Estimates, from a fitted model

# ML-estimated refractive index; ML-estimated band gap energy [eV]; ML-estimated electronic dielectric constant; ML-estimated thermal conductivity k [W/(cm K)]
In0.77Ga0.23N is 2.6, 1.3, 6.5, 0.314
RbSeF5 is 1.4, 5.8, 2.18, 0.0071
AgCd3SbO6 is 2.2, 2.3, 4.38, 0.0253
Ni3Bi(SeO3)2O2I is 2.2, 2.7, 4.63, 0.0189
Tl9V3CoO13 is 2.3, 1.9, 5.2, 0.0091
Li2AlH4IO4 is 1.6, 5.5, 2.53, 0.0166
Na2PtF6 is 1.5, 3.2, 2.21, 0.0181
Pb0.33Cd0.541Ba0.0774Sr0.0516F2 is 1.6, 5.9, 2.69, 0.0089
NdTeClO3 is 2.0, 4.0, 3.93, 0.0128
CsMgBr3 is 1.7, 6.5, 2.92, 0.0057
Y3ONS2 is 2.4, 2.8, 5.4, 0.0320
Br4Ca2H25NaO13 is 1.6, 5.6, 2.49, 0.0139
CaH4SeO6 (C2/c, #15) is 1.6, 5.6, 2.54, 0.0139
MgNd2IrO6 is 1.0, 0.79, 6.9, 0.0363
NaHgBr3(H2O)2 is 1.8, 3.6, 3.04, 0.0065
Tl2Cd3Cl8 is 1.9, 4.3, 3.56, 0.0056
AlCo2Pb4Cl15 is 1.9, 3.3, 3.64, 0.0060
BiH3OF4 is 1.6, 4.9, 2.75, 0.0079
Sr4SbPO is 2.8, 1.5, 6.9, 0.0116
BGaSe3 is 2.7, 2.5, 6.4, 0.0234
NaSrAsO4 is 1.7, 5.1, 2.83, 0.0246
Hg4S0.97Se0.03Cl6 is 2.0, 3.3, 4.08, 0.00370
Y0.9V0.1PO4 is 1.7, 3.7, 2.94, 0.055
IrNF is 3.1, 1.4, 8.4, 0.178
Se0.98S0.02O2 (P4_12_12, #92) is 2.0, 4.2, 4.16, 0.0212
Sn0.99P0.01S is 3.8, 1.2, 13.7, 0.0140
Fe1.05Mn0.01Ge0.96H6O4.8S1.2 is 1.8, 2.8, 3.15, 0.0170
K2CuCl4H4S2 is 1.7, 2.9, 2.93, 0.0079
Sc3Al5O12 is 1.9, 6.2, 3.43, 0.108
Al4Ag2Mo4PbO20 is 2.0, 3.1, 3.76, 0.0170
CaMg0.96Fe0.04SiO4 is 1.6, 5.4, 2.65, 0.0316